# Machine-learning estimates for real and hypothetical materials

ML-r2SCAN+rVV10 with HSE06 band edges run on Pmmn Ag3Sn(001) on P-31m CdAs2O6(10-12) (remark: this method failed a lab check) finished: electron barrier = 0.51 eV
ML-r2SCAN+rVV10 with HSE06 band edges run on titanium nitride (100) [Fm-3m]/ZnO2H2(001) [P212121], lattice match 2 (remark: this method failed a lab check) finished: electron barrier = 0.76 eV
ML-r2SCAN+rVV10 with HSE06 band edges run on Ti5Si4(001) [P41212]/tellurium dioxide (101) [P41212] (remark: this method failed a lab check) finished: electron barrier = 1.44 eV
ML-r2SCAN+rVV10 with HSE06 band edges run on chromium tetraboride (001) [Pnnm]/MgTe2O5(110) [Pbcn] (remark: this method failed a lab check) finished: electron barrier = 1.99 eV
ML-r2SCAN+rVV10 with HSE06 band edges run on hafnium nitride (100) [Fm-3m]/magnesium antimonate (101) [P42/mnm] (remark: this method failed a lab check) finished: electron barrier = -0.15 eV
ML-r2SCAN+rVV10 with HSE06 band edges run on ZrNi3(10-10) [P63/mmc]/platinum(II) sulfide (101) [P42/mmc] (remark: this method failed a lab check) finished: electron barrier = 0.71 eV
ML-r2SCAN+rVV10 with HSE06 band edges run on AlTi4N3(0001) [P63/mmc]/germanium telluride (111) [Fm-3m] (remark: this method failed a lab check) finished: electron barrier = -0.02 eV
ML-r2SCAN+rVV10 with HSE06 band edges run on Fm-3m PtIn2(111) on Fm-3m SrPo(100) (remark: this method failed a lab check) finished: electron barrier = 0.94 eV
ML-r2SCAN+rVV10 with HSE06 band edges run on tungsten(110) [Im-3m]/calcium orthostannate (010) [Pbam] (remark: this method failed a lab check) finished: electron barrier = 0.68 eV
ML-r2SCAN+rVV10 with HSE06 band edges run on P-3m1 Ta2C(10-10) on Fm-3m NaF(100) (remark: this method failed a lab check) finished: electron barrier = 1.56 eV
ML-r2SCAN+rVV10 with HSE06 band edges run on titanium diboride (10-11) [P6/mmm]/potassium aurate (001) [Pmmm], lattice match 4 (remark: this method failed a lab check) finished: electron barrier = 2.06 eV
ML-r2SCAN+rVV10 with HSE06 band edges run on yttrium disilicide (10-11) [P6/mmm]/zinc germanium arsenide (110) [I-42d] (remark: this method failed a lab check) finished: electron barrier = 0.56 eV
ML-r2SCAN+rVV10 with HSE06 band edges run on diplatinum silicide (101) [I4/mmm]/zinc metagermanate (0001) [R-3] (remark: this method failed a lab check) finished: electron barrier = 1.59 eV
ML-r2SCAN+rVV10 with HSE06 band edges run on Pm-3m TmTl(110) on I-42d CuInTe2(110) (remark: this method failed a lab check; 4f levels left out) finished: electron barrier = 0.14 eV
ML-r2SCAN+rVV10 with HSE06 band edges run on ZrPtGe(100) [Pnma]/strontium telluride (100) [Fm-3m] (remark: this method failed a lab check) finished: electron barrier = 0.28 eV
ML-r2SCAN+rVV10 with HSE06 band edges run on Zr5Te4(110) [I4/m]/AlGaAs2(100) [P-4m2] [zincblende (110)], lattice match 3 (remark: this method failed a lab check) finished: electron barrier = 0.92 eV
ML-r2SCAN+rVV10 with HSE06 band edges run on zirconium nitride (100) [Fm-3m]/lanthanum hafnate (110) [Fd-3m] (remark: this method failed a lab check) finished: electron barrier = 1.30 eV
ML-r2SCAN+rVV10 with HSE06 band edges run on Fm-3m LaS(100) on Fm-3m KH(100) (remark: this method failed a lab check) finished: electron barrier = 0.56 eV
ML-r2SCAN+rVV10 with HSE06 band edges run on cobalt monogermanide (110) [C2/m]/magnesium aluminate (111) [Fd-3m] (remark: this method failed a lab check) finished: electron barrier = 3.49 eV
ML-r2SCAN+rVV10 with HSE06 band edges run on CuAu3(100) [Pm-3m]/carbon(110) [Fd-3m], lattice match 3 (remark: this method failed a lab check) finished: electron barrier = 4.07 eV
ML-r2SCAN+rVV10 with HSE06 band edges run on Fm-3m Rh(110) on P63/mmc WS2(0001) (remark: this method failed a lab check) finished: electron barrier = 0.72 eV
ML-r2SCAN+rVV10 with HSE06 band edges run on niobium nitride (100) [Fm-3m]/cesium zirconium chloride (100) [Fm-3m] (remark: this method failed a lab check) finished: electron barrier = 0.61 eV
ML-r2SCAN+rVV10 with HSE06 band edges run on Cmcm Pd3S(001) on F-43m BAs(110) (remark: this method failed a lab check) finished: electron barrier = 1.39 eV
ML-r2SCAN+rVV10 with HSE06 band edges run on Fm-3m NdS(100) on Fm-3m SrO(100) (remark: this method failed a lab check; 4f levels left out) finished: electron barrier = 0.64 eV